Surrogate-model predictions

When the In-Mg pair (In_Al–Mg_Al) in AlN is calculated with ML-estimated DFT-HSE06, the binding energy for EF at the CBM (> 0 is attractive) is -0.05 eV.
When N on O's site next to interstitial F in HfO2 [Pca21] is calculated with ML-DFT-HSE06, the binding energy for (N_O-F_i) (q = +4) from N_O (q = +4) + F_i (q = 0) (> 0 is attractive) is 2.11 eV.
When the B-S pair (B_Si–S_Ge) in zinc-blende SiGe (an ordered alloy) is calculated with ML-predicted DFT-HSE06, the binding energy for EF at the CBM (> 0 is attractive) is 0.3 eV.
When the Se-Ta pair (Se_O–Ta_Sn) in rutile SnO2 [P4_2/mnm] is calculated with ML-estimated DFT-HSE06, the binding energy for neutral pair from neutral constituents (> 0 is attractive) is -0.02 eV.